At the ML-DFT (r2SCAN) level, the Mg3UN4 (010) surface [No. 65] shows an estimated gap at face of 1.2 eV.